Rough figures, taken from calculations and perturbed at random

monoclinic HfO2 (P21/c), S on O's site next to Sn on Hf's site; approximate HSE06 (remark: a level of S_O–Sn_Hf may be missing); charge-state transition level (4+/2+) under the CBM 4.37 eV
CaF2 (Fm-3m), La on Ca's site next to Y on Ca's site; approximate HSE06; charge-state transition level (2+/+) under the CBM 1.5 eV